YHf$_{6}$Zr$_{18}$Sc$_{3}$N$_{36}$ in C2/m was studied in ML-r²SCAN, where its bulk modulus B$_{0}$ equals 190 GPa.